Machine-learning estimates, not calculations

beta-SiC, Be on Si's site next to Ge on Si's site / surrogate HSE06 / charge-conserving binding energy for Be_Si(-1) + Ge_Si(0) → Be_Si–Ge_Si(-1) -0.03 eV
BeO (space group P63mc), migration of interstitial C, wurtzite, charge +2 / surrogate HSE06 / activation energy for migration 1.73 eV
monoclinic Ga2O3, nearest-neighbor pair of In on the Ga site and Cu on the Ga site / ML-HSE06 / neutral binding energy 0.05 eV
LiTaO3 (space group R3c), interstitial hafnium diffusion, rhombohedral, charge +4 / surrogate r2SCAN / migration barrier 2.44 eV
alpha-CaF2, Se on F's site next to Zr on Ca's site / surrogate HSE06 (remark: shallow levels aren't counted) / CBM-referenced depth of ε(+1/0) 2.02 eV
tetragonal GeO2, Ti occupying one Ge site adjacent to C substituting for O / surrogate HSE06 / reaction energy gain for C_O(-1) + Ti_Ge(0) → C_O–Ti_Ge(-1) -0.35 eV
litharge-type SnO, Mg_Sn-Sr_Sn complex / ML-HSE06 (remark: shallow levels aren't counted) / ε(0/-2) − E_V 0.5 eV
Cu2O (space group Pn-3m), Ta_i [+2], cuprite / ML-r2SCAN / migration barrier 1.03 eV
diamond-cubic Ge, Mn at an interstitial site with the H_i defect as its nearest neighbour / ML-HSE06 (remark: shallow levels aren't counted) / E(+1/0) − E_VBM 0.28 eV
theta-Al2O3 (space group C2/m), B on Al's site next to interstitial Cr / ML-predicted HSE06 / binding energy (positive if they attract) (between neutral defects) 0.98 eV
bixbyite In2O3 (space group Ia-3), single F atom replacing O and one Cd atom in place of a host In atom side by side / ML-estimated HSE06 / pair binding energy for a Fermi level at mid-gap 0.7 eV
zinc-blende SiGe, In on Ge's site next to S on Ge's site, an ordered alloy / ML-estimated HSE06 / energy released by the reaction In_Ge(-1) + S_Ge(+2) → In_Ge–S_Ge(+1) 0.75 eV